Values estimated by a neural network for real and hypothetical materials (not first-principles results).

With ML-r²SCAN, we obtain for Ra<sub>2</sub>TaSnC (radium tantalum tin carbide) (space group P4/mmm) a mean acoustic wave velocity of 2.15 km s⁻¹.